Neither calculated nor measured, every value below is a machine-learned model's estimate of what the named method would find. Some random noise has been added.

We report the ML-predicted r2SCAN+rVV10 relaxed interfacial work of separation for the AgMg(110)/N-ended Ta2N(11-21) (ε-Fe2N structure) interface with 5.9e14 atoms/cm² of Al (remark: this method has passed no lab check, and failed one on pairs that react) as 1.6 J/m².
In this work, the work of adhesion (energy per area to part the interface into relaxed surfaces, leaving the impurity where the energy is lower) for the Ag(111)-on-W5Si3-type Mo5Si3(101) interface carrying 2.9e14 Mg atoms per square centimetre (remark: this method has passed no lab check, and failed one on pairs that react) at the ML-predicted r2SCAN+rVV10 level is about 2.4 J/m2.
The ML-predicted r2SCAN+rVV10 value of the relaxed work of separation (cost per unit area of detaching the film, with the impurity on the more favourable face) for Ba(110) bonded to B-ended aluminium diboride-type VB2(0001) with 9.0 atoms/nm² of B in between (remark: this method has passed no lab check, and failed one on pairs that react) is 2.5 J/m2.
The table lists the ML-predicted r2SCAN+rVV10 relaxed work of separation for the K(110)/B-ended Ta2B(001) (CuAl2 structure) interface after the addition of 3.0e14 Ti atoms per square centimetre (remark: this method has passed no lab check, and failed one on pairs that react) as about 1.0 J/m².
Next is Ag(111) bonded to baddeleyite-type HfO2(001) with 7.6e14 atoms/cm² of H in between (remark: this method failed a lab check: a work of adhesion's change between two substrates), where ML-predicted r2SCAN+rVV10 puts the relaxed separation energy per unit area at about 0.82 J/m2.
For the interface between Ru(0001) and litharge-type PbO(001) containing an amount of Cl equivalent to 0.33 ML (remark: this method failed a lab check: a work of adhesion's change between two substrates), the ML-predicted r2SCAN+rVV10 work of separation after relaxation is 0.4 J/m2.
Note on baddeleyite-type HfO2(111) coated with Co(0001), with 4.1 O atoms per square nanometre at the boundary (remark: not checked against measurements): relaxed separation energy per unit area with ML-predicted r2SCAN is 1.11 J/m2.
